Cs2CeCl4F2 (space group C2) by ML-r²SCAN+rVV10, averaged at 300 K -> mean hole mass 5.0 mₑ
triclinic La<sub>3</sub>TaWN<sub>2</sub>O<sub>7</sub> (space group P1, #1) by ML-r2SCAN -> hole mass 2.93 m_e
monoclinic ordered Cs<sub>0.5</sub>K<sub>0.5</sub>I<sub>0.5</sub>Br<sub>0.5</sub> (space group C2/c, #15) by ML-r²SCAN+rVV10 -> hole mass 3.6 m_e
orthorhombic ordered K<sub>1.5</sub>Na<sub>1.5</sub>CaTl<sub>3</sub>I<sub>8</sub> (space group Cmc2<sub>1</sub>, #36) by ML-r²SCAN+rVV10 -> hole mass 1.39 m_e
Zn2AuF5 (space group Aea2) by ML-r2SCAN -> hole mass 1.93 m_e
orthorhombic NaTlCaBr<sub>4</sub> (sodium thallium calcium bromide) (space group Imma, #74) by an ML model of a calculation of effective masses (r²SCAN on HSE06's structure, without spin-orbit coupling) -> mean hole mass 1.54 mₑ
monoclinic Cu<sub>2</sub>Be<sub>3</sub>Te<sub>4</sub> (copper beryllium telluride) (space group Pm, #6) by ML-r²SCAN+rVV10 -> hole mass 0.34 m_e
RbHCl (space group P21/c) by ML-r²SCAN+rVV10 -> hole mass 7.1 m_e
monoclinic Mg<sub>2</sub>Zr<sub>3</sub>Ga<sub>8</sub>Se<sub>20</sub> (magnesium zirconium gallium selenide) (space group C2, #5) by ML-r²SCAN+rVV10, without spin-orbit coupling, averaged at 300 K, over all directions -> mean hole mass 1.59 mₑ
tetragonal Pb<sub>3</sub>Sn<sub>2</sub>O<sub>7</sub> (lead tin oxide) (space group I4/mmm, #139) by ML-r2SCAN -> hole mass 1.35 m_e
orthorhombic Cs<sub>2</sub>AgP (cesium silver phosphide) (space group Cmcm, #63) by ML-r²SCAN+rVV10 -> hole mass 2.13 m_e
triclinic Ra<sub>3</sub>Dy<sub>6</sub>Be<sub>2</sub>CuO<sub>15</sub> (space group P-1, #2) by ML-r2SCAN -> hole mass 16.4 m_e
monoclinic CoCl<sub>2</sub>·4H<sub>2</sub>O (space group P2<sub>1</sub>/c, #14) by ML-r²SCAN+U+rVV10 -> hole mass 9.2 m_e
C10H9ClO4 (space group P-1) by ML-r²SCAN+rVV10 -> hole mass 8.1 m_e
orthorhombic PaCrO<sub>4</sub> (protactinium chromium oxide) (space group Cmmm, #65) by ML-r2SCAN -> hole mass 3.07 m_e
orthorhombic LiBaGaS<sub>3</sub> (lithium barium gallium sulfide) (space group Pnma, #62) by ML-r2SCAN -> hole mass 1.28 m_e
monoclinic Se<sub>14</sub>H<sub>13</sub>BrO<sub>4</sub> (space group P2<sub>1</sub>, #4) by ML-r²SCAN+rVV10 -> hole mass 5.2 m_e
rhombohedral In<sub>3</sub>IF<sub>2</sub> (space group R3, #146), carriers: holes by ML-HSE06 with spin-orbit coupling where it matters, averaged at 300 K -> mean hole mass in HSE06 0.77 mₑ
monoclinic MgSiF<sub>6</sub>·6H<sub>2</sub>O (space group P2<sub>1</sub>/c, #14) by ML-r²SCAN+rVV10 -> hole mass 21.9 m_e
cubic Li<sub>2</sub>BaPbF<sub>8</sub> (lithium barium lead fluoride) (space group P-43n, #218) by ML-r2SCAN -> hole mass 13.5 m_e
AcMg3Sb3 (space group P-31m) by ML-r²SCAN+rVV10 -> hole mass 0.43 m_e
trigonal PbScPaO<sub>6</sub> (lead scandium protactinium oxide) (space group P-31c, #163) by ML-r2SCAN -> hole mass 2.02 m_e
C2H2AgN7O4 (space group P2_12_12_1, #19) by ML-r²SCAN+rVV10 -> hole mass 10.5 m_e
tetragonal Ca<sub>4</sub>UON<sub>4</sub> (space group I4/m, #87) by ML-r2SCAN -> hole mass 2.34 m_e